Within ML-r2SCAN with HSE06 band edges, Er5Si3 on InGaP2(001) (remark: this method failed a lab check; 4f levels left out) is found to have an electron barrier of 0.55 eV.

the interface between BePd and diamond(110) was studied in ML-r2SCAN with HSE06 band edges (remark: this method failed a lab check), where its electron barrier equals 4.31 eV.

the interface between TaPd2 and GaN(000-1) was studied in ML-r2SCAN with HSE06 band edges (remark: this method failed a lab check), where its electron barrier equals 1.20 eV.

Within ML-r2SCAN with HSE06 band edges, the interface between NbIr3 and AlAs(110) (remark: this method failed a lab check) is found to have an electron barrier of 0.78 eV.

the interface between CoSn2 and InP(110) was studied in ML-r2SCAN with HSE06 band edges (remark: this method failed a lab check), where its electron barrier equals 0.37 eV.

Within ML-r2SCAN with HSE06 band edges, the interface between Ti3Pt and F-terminated diamond(110) (remark: this method failed a lab check) is found to have an electron barrier of 0.85 eV.

Within ML-r2SCAN with HSE06 band edges, the interface between TiCu2Al and ZnS(001) (remark: this method failed a lab check) is found to have an electron barrier of 1.04 eV.

Within ML-r2SCAN with HSE06 band edges, the interface between FeB4 and ZnO(0001) (remark: this method failed a lab check) is found to have an electron barrier of -0.60 eV.

Zr on AlGaN2(0001) was studied in ML-r2SCAN with HSE06 band edges (remark: this method failed a lab check), where its electron barrier equals 1.39 eV.

Within ML-r2SCAN with HSE06 band edges, WIr3 on F-terminated diamond(110) (remark: this method failed a lab check) is found to have an electron barrier of 1.17 eV.

the interface between ZrAg and AlGaAs2(001) was studied in ML-r2SCAN with HSE06 band edges (remark: this method failed a lab check), where its electron barrier equals 0.72 eV.

the interface between Ti3Sb and SiGe(110) was studied in ML-r2SCAN with HSE06 band edges (remark: this method failed a lab check), where its electron barrier equals 0.54 eV.

Within ML-r2SCAN with HSE06 band edges, HfPd3 on AlGaN2(10-10) (remark: this method failed a lab check) is found to have an electron barrier of 1.83 eV.

the interface between Hf2Cu and Ge(110) was studied in ML-r2SCAN with HSE06 band edges (remark: this method failed a lab check), where its electron barrier equals 0.49 eV.

Within ML-r2SCAN with HSE06 band edges, the interface between NbB2 and Ga2AsSb(110) (remark: this method failed a lab check) is found to have an electron barrier of 0.02 eV.

Within ML-r2SCAN with HSE06 band edges, the interface between ScPd2Ga and H-terminated diamond(001) (remark: this method failed a lab check) is found to have an electron barrier of 4.72 eV.

the interface between YGa and Ge(110) was studied in ML-r2SCAN with HSE06 band edges (remark: this method failed a lab check), where its electron barrier equals 0.52 eV.

the interface between Ca5Si3 and 6H-SiC(0001) was studied in ML-r2SCAN with HSE06 band edges (remark: this method failed a lab check), where its electron barrier equals 0.88 eV.

Within ML-r2SCAN with HSE06 band edges, Pt3Te4 on AlGaN2(000-1) (remark: this method failed a lab check) is found to have an electron barrier of 3.17 eV.

SrGe on SiGe(001) was studied in ML-r2SCAN with HSE06 band edges (remark: this method failed a lab check), where its electron barrier equals 0.61 eV.

the interface between Cr and AlGaN2(0001) was studied in ML-r2SCAN with HSE06 band edges (remark: this method failed a lab check), where its electron barrier equals 1.46 eV.

TiTe on BAs(001) was studied in ML-r2SCAN with HSE06 band edges (remark: this method failed a lab check), where its electron barrier equals 1.21 eV.

Within ML-r2SCAN with HSE06 band edges, the interface between YH2 and GaN(0001) (remark: this method failed a lab check) is found to have an electron barrier of 0.46 eV.

Within ML-r2SCAN with HSE06 band edges, the interface between TiRh3 and CdS(000-1) (remark: this method failed a lab check) is found to have an electron barrier of 0.44 eV.